Estimates for ideal, clean interfaces

Calculations on Ba3GeO(010) with a Cu3VSe4(100) overlayer with ML-predicted r²SCAN+rVV10 yield a work of separation per unit area of 1.4 J m-2.
With ML-predicted r²SCAN+rVV10, we obtain for Nb2O5(100) with a SrNiF6(11-20) overlayer a work of separation per unit area of 0.5 J m-2.
Calculations on Sn(100) on Co2Si-type Ni2Si(100) with ML-predicted r²SCAN+rVV10 (remark: this method has passed no lab check, and failed one on pairs that react) yield an interface separation energy of 2.1 J m-2.
With ML-predicted r²SCAN+rVV10, we obtain for ZnSiAs2(110) with a Zr(10-10) overlayer (remark: this method failed a lab check: work of separation) a work of separation per unit area of 2.9 J m-2.
With ML-predicted r²SCAN+rVV10, we obtain for Im-3m Nb(110) on P63/mmc NiSb(10-11) a work of separation per unit area of 3.3 J m-2.
Calculations on CaBr2(110) with a Ti2InN(0001) overlayer with ML-predicted r²SCAN+rVV10 (remark: this method failed a lab check: work of separation) yield a work of separation per unit area of 0.9 J m-2.
Calculations on KCl(100) with a Ti(0001) overlayer with ML-predicted r²SCAN+rVV10 (remark: this method failed a lab check: work of separation) yield a work of separation per unit area of 0.5 J m-2.
Calculations on Pnma SrTa2O6(100) on C2/c BiO2(100) with ML-predicted r²SCAN+rVV10 yield a work of separation per unit area of 0.8 J m-2.
Calculations on SrY2O4(001) with a Re(0001) overlayer with ML-predicted r²SCAN+rVV10 (remark: this method failed a lab check: work of separation) yield a work of separation per unit area of 1.5 J m-2.
With ML-predicted r²SCAN+rVV10, we obtain for TaC(100) with a Mo2N(101) overlayer a work of separation per unit area of 3.7 J m-2.
With ML-predicted r²SCAN+rVV10, we obtain for SiSe2(110) with a Co2MnAl(100) overlayer (remark: this method failed a lab check: work of separation) a work of separation per unit area of 1.2 J m-2.
Calculations on Pnma Fe3C(110) on Fddd RuGa2(001) with ML-predicted r²SCAN+rVV10 (remark: this method failed a lab check: work of separation) yield a work of separation per unit area of 3.5 J m-2.
Calculations on P4/mmm SrNb4O6(001) on P-4m2 AlInP2(001) [zincblende (100)] with ML-predicted r²SCAN+rVV10 (remark: this method failed a lab check: work of separation) yield a work of separation per unit area of 1.3 J m-2.
With ML-predicted r²SCAN+rVV10, we obtain for Pnnm CrB4(101) on Pm-3m HoRh(100) a work of separation per unit area of 4.1 J m-2.
With ML-predicted r²SCAN+rVV10, we obtain for SrF2(111) with a Cs2O(0001) overlayer a work of separation per unit area of 0.2 J m-2.
With ML-predicted r²SCAN+rVV10, we obtain for Mo(110) with a Pd2Si(10-10) overlayer a work of separation per unit area of 4.3 J m-2.
Calculations on Cu(110) with a Ta5Ge3(101) overlayer with ML-predicted r²SCAN+rVV10 yield a work of separation per unit area of 3.2 J m-2.
Calculations on BiTi8O7(010) with a Ti3InN(111) overlayer with ML-predicted r²SCAN+rVV10 yield a work of separation per unit area of 2.6 J m-2.
With ML-predicted r²SCAN+rVV10, we obtain for Na2O(111) with a FePt(001) overlayer (remark: this method failed a lab check: work of separation) a work of separation per unit area of 0.6 J m-2.
With ML-predicted r²SCAN+rVV10, we obtain for CuZn(110) on rutile-type SnO2(100) (remark: this method failed a lab check: a work of adhesion's change between two substrates) an interface separation energy of 1.2 J m-2.
With ML-predicted r²SCAN+rVV10, we obtain for TiO2(112) [I41/amd] with a Ta(100) overlayer (remark: this method failed a lab check: work of separation) a work of separation per unit area of 2.3 J m-2.
With ML-predicted r²SCAN+rVV10, we obtain for hexagonal CdSe(0001)A with a Ca2Si(100) overlayer a work of separation per unit area of 1.2 J m-2.
Calculations on PbF2(111) with a RhSi(111) overlayer with ML-predicted r²SCAN+rVV10 (remark: this method failed a lab check: work of separation) yield a work of separation per unit area of 0.8 J m-2.
Calculations on ScAlN2(010) [wurtzite (10-10)] with a SiO2(001) [P41212] overlayer with ML-predicted r²SCAN+rVV10 yield a work of separation per unit area of 2.8 J m-2.
With ML-predicted r²SCAN+rVV10, we obtain for Hf3Si2(111) with a MnGa(001) overlayer a work of separation per unit area of 3.5 J m-2.
With ML-predicted r²SCAN+rVV10, we obtain for Cmcm NiB(110) on Fm-3m SrS(100) (remark: this method failed a lab check: work of separation) a work of separation per unit area of 1.1 J m-2.
Calculations on Co2MnSi(110) with a TaNi2(001) overlayer with ML-predicted r²SCAN+rVV10 yield a work of separation per unit area of 4.3 J m-2.